Surrogate-model predictions

compound, space group, system, functional, remark, result
4H-SiC, "P6_3mc, No. 186", "interstitial tantalum (Ta_i) diffusion, q = +5", ML-HSE, -, migration barrier 2.29 eV
ZnGaInO4, "P2/m, No. 10", "Re_Zn-Na_i pair, an ordered alloy", ML-estimated HSE, -, "binding energy of the complex (Re_Zn (q = +1) + Na_i (q = +1) -> (Re_Zn-Na_i) (q = +2), isolated defects minus complex) -0.29 eV"
monoclinic HfO2, -, In_Hf-Si_O pair, ML-HSE, shallow levels aren't counted, (3+/1+) charge transition level above the VBM 2.93 eV
hexagonal La2O3, "P-3m1, No. 164", As_La-N_O pair, estimated HSE, -, "binding energy of the complex (As_La (q = +2) + N_O (q = +3) -> (As_La-N_O) (q = +5), isolated defects minus complex) 0.99 eV"
CaF2, Fm-3m, Sc on Ca's site next to interstitial C, surrogate HSE, shallow levels aren't counted, (1−/2−) charge transition level above the VBM 9.11 eV
baddeleyite (ZrO2), -, Ga_Zr-Zn_Zr pair, estimated HSE, -, "binding energy of the complex (Fermi energy at mid-gap, isolated defects minus complex) -0.09 eV"
2H-AlN, -, Si_N-Zn_Al pair, ML-HSE, -, "binding energy of the complex (Si_N (q = +3) + Zn_Al (q = 0) -> (Si_N-Zn_Al) (q = +3), isolated defects minus complex) 3.17 eV"
anatase TiO2, I41/amd, Li on Ti's site next to interstitial K, ML-predicted HSE, shallow levels aren't counted, (0/2−) charge transition level below the CBM 2.24 eV
wurtzite GaN, P63mc, Y on Ga's site next to interstitial K, ML-predicted HSE, -, "binding energy of the complex (Y_Ga (q = 0) + K_i (q = +1) -> (Y_Ga-K_i) (q = +1), isolated defects minus complex) 0.11 eV"
cubic BAs, -, Ge_B-Fe_i pair, ML-HSE, shallow levels aren't counted, (1+/0) charge transition level above the VBM 1.83 eV
zinc-blende ZnTe, "F-43m, No. 216", "interstitial arsenic (As_i) diffusion, q = +3", ML-predicted r²SCAN, -, migration barrier 0.99 eV
low quartz (SiO2), -, Sb_Si-H_i pair, estimated HSE, -, "binding energy of the complex (Sb_Si (q = +1) + H_i (q = +1) -> (Sb_Si-H_i) (q = +2), isolated defects minus complex) -1.14 eV"
zinc-blende ZnSe, "F-43m, No. 216", "interstitial tin (Sn_i) diffusion, q = 0", surrogate r²SCAN, -, migration barrier 0.72 eV
bixbyite Sc2O3, -, N_O-Zn_Sc pair, estimated HSE, shallow levels aren't counted, (4+/3+) charge transition level above the VBM 0.21 eV
β-Si3N4, -, Si_N-Y_Si pair, ML-estimated HSE, shallow levels aren't counted, (2+/1+) charge transition level above the VBM 1.73 eV
zinc-blende InP, F-43m, As on In's site next to interstitial O, surrogate HSE, shallow levels aren't counted, (1+/0) charge transition level above the VBM 0.78 eV
diamond cubic Si, "Fd-3m, No. 227", Bi_Si-K_i pair, surrogate HSE, -, "binding energy of the complex (Bi_Si (q = +1) + K_i (q = +1) -> (Bi_Si-K_i) (q = +2), isolated defects minus complex) -0.32 eV"
α-Al2O3, "R-3c, No. 167", As_O-Hf_Al pair, ML-estimated HSE, -, "binding energy of the complex (As_O (q = -1) + Hf_Al (q = -1) -> (As_O-Hf_Al) (q = -2), isolated defects minus complex) 0.68 eV"
zincite (ZnO), -, N_O-S_O pair, ML-estimated HSE, -, "binding energy of the complex (N_O (q = -1) + S_O (q = 0) -> (N_O-S_O) (q = -1), isolated defects minus complex) -0.02 eV"
zinc-blende SiGe, -, "Ca_Ge-Ni_i pair, an ordered alloy", ML-HSE, -, "binding energy of the complex (Fermi energy at mid-gap, isolated defects minus complex) 0.75 eV"
zinc-blende GaAs, -, Si_Ga-O_i pair, estimated HSE, -, "binding energy of the complex (Fermi energy at the conduction band edge, isolated defects minus complex) 0.32 eV"
HfSiO4, I41/amd, In on Si's site next to Ta on Hf's site, ML-predicted HSE, -, "binding energy of the complex (In_Si (q = -1) + Ta_Hf (q = -3) -> (In_Si-Ta_Hf) (q = -4), isolated defects minus complex) -0.54 eV"
ceria (CeO2), -, C_O-H_i pair, estimated HSE, shallow levels aren't counted, (5+/3+) charge transition level above the VBM 1.96 eV
C-type Y2O3, -, La_Y-V_O pair, ML-estimated HSE, shallow levels aren't counted, (1−/2−) charge transition level above the VBM 5.54 eV
monoclinic Ga2O3, -, Cd_Ga-Li_Ga pair, ML-estimated HSE, shallow levels aren't counted, (1+/0) charge transition level above the VBM 0.94 eV
hexagonal GeO2, -, Al_Ge-C_O pair, estimated HSE, -, "binding energy of the complex (neutral defects, isolated defects minus complex) 1.87 eV"
diamond-cubic Ge, Fd-3m, Sn on Ge's site next to interstitial Mn, ML-estimated HSE, -, "binding energy of the complex (neutral defects, isolated defects minus complex) 0.07 eV"
zircon (ZrSiO4), -, Mg_Zr-P_Si pair, estimated HSE, shallow levels aren't counted, (1−/3−) charge transition level above the VBM 6.14 eV
BN, "F-43m, No. 216", Sb_B-Be_i pair, surrogate HSE, -, "binding energy of the complex (Sb_B (q = -2) + Be_i (q = 0) -> (Sb_B-Be_i) (q = -2), isolated defects minus complex) 2.44 eV"
ZrHfO4, "Pc, No. 7", "Te_O-Zn_Hf pair, an ordered alloy", surrogate HSE, -, "binding energy of the complex (Te_O (q = 0) + Zn_Hf (q = -2) -> (Te_O-Zn_Hf) (q = -2), isolated defects minus complex) 1.3 eV"
Cu2O, Pn-3m, "Sb migration by the interstitial mechanism, cuprite, charge +5", surrogate r²SCAN, -, migration barrier 1.6 eV
cubic diamond (C), -, defect pair of fluorine at a substitutional site and vanadium at an interstitial site, ML-HSE, shallow levels aren't counted, (2+/1+) charge transition level above the VBM 0.4 eV